Surrogate-model predictions

At the estimated r2SCAN level, Sn_i^0 in LiTaO3 (R3c) (rhombohedral) shows a diffusion barrier of 0.88 eV.
At the estimated r2SCAN level, Au_i [+3] in tetragonal ZrO2 shows a rate-limiting migration barrier of 2.3 eV.